Output of a DFT surrogate for real and hypothetical materials (not first-principles results).

Formula & Symmetry & Case & Method & Ionization potential (IP) [eV] \\
\hline
Mg$_{9}$Fe$_{3}$Al$_{8}$Si$_{12}$O$_{48}$(110) surface & P1, No. 1 & from the bulk band edges & ML-DFT-HSE06 & 5.91 \\
BaGeF6 & R-3 & (10-14) surface, from the bulk band edges & ML-DFT-HSE06 & 10.94 \\